Estimated by a model fitted to DFT

- tetragonal strontium titanate, Zn atom occupying a Sr lattice site adjacent to a F atom occupying an O lattice site: ML-HSE06 (remark: shallow levels aren't counted) transition level ε(-/+) measured from the VBM 3.28 eV
- molybdenite (molybdenum disulfide) (P63/mmc), Ga atom occupying a Mo lattice site adjacent to a Cu atom occupying a Mo lattice site: estimated HSE06 pairing energy (Fermi level at the valence band maximum, positive = bound) 0.72 eV
- hexagonal lanthanum oxide, interstitial F adjacent to a Zn atom occupying a La lattice site: ML-HSE06 pairing energy ((Zn_La-F_i)^2- formed from Zn_La^- + F_i^-, positive = bound) 0.25 eV
- tetragonal ZrSiO4 (zirconium silicate) (I41/amd), interstitial In diffusion, zircon-type, 3+ charge state: estimated r2SCAN migration barrier 0.37 eV
- zinc-blende AlAs (F-43m), Mo on Al's site next to interstitial F: estimated HSE06 (remark: shallow levels aren't counted) transition level ε(-/0) measured from the VBM 1.59 eV
- anatase titanium dioxide (I41/amd), Li atom occupying a Ti lattice site adjacent to a Cl atom occupying an O lattice site: estimated HSE06 pairing energy ((Cl_O-Li_Ti)^2- formed from Cl_O^+ + Li_Ti^3-, positive = bound) 1.04 eV
- cubic ZnSe (zinc selenide) (F-43m), interstitial As diffusion, zinc-blende, 1+ charge state: surrogate HSE06 migration barrier 0.69 eV
- monoclinic ordered Hf0.5Zr0.5O2 (Pc), Ti atom occupying a Hf lattice site adjacent to a K atom occupying a Hf lattice site, modeled as an ordered alloy: surrogate HSE06 pairing energy (neutral defects, positive = bound) 0.83 eV